Within ML-HSE06 + SOC, the AlxGa1−xAs (x = 0.125)/In0.75Al0.25As0.5P0.5 heterojunction on a (001) InP substrate (remark: this method failed a lab check) is found to have a conduction band lineup (In0.75Al0.25As0.5P0.5 measured from Al0.125Ga0.875As) of 0.09 eV. Within ML-r²SCAN, amorphous As63Sr37 oxynitride with 27% N (remark: a learned potential made the glass) is found to have an estimated gap with tail states of 2.70 eV. a (10-13)-oriented Fe2Pd3CuAl6 surface (P-3m1) was studied in ML-r²SCAN, where its workfunction equals 4.67 eV. CaHgTi2O6 (Cmcm) was studied in ML-r²SCAN, where its electron band mass equals 0.78 m₀.